# Estimates from a network trained on simulations (not calculations)

Compound, Symmetry, System, Method, E_vac − EF [eV]
La6C2N, #12, (20-1) slab, ML-r2SCAN, 3.24